Machine-learning estimates, not calculations

Formula	Theory	Remark	Work of separation [J/m2]
orthorhombic Ag₂BaSnS₄(001)/tetragonal mercuric iodide (001)	estimated r2SCAN+rVV10	-	0.23
pyrite copper disulfide (110)/full-Heusler Co₂FeAl(110)	estimated r2SCAN+rVV10	-	2.78
trigonal Co₂AlSi₂(112̄0)/cubic zirconium nitride (100)	estimated r2SCAN+rVV10	-	2.29
hexagonal cobalt(101̄0)/monoclinic bismuth oxide (010)	estimated r2SCAN+rVV10	this method failed a lab check: work of separation	1.08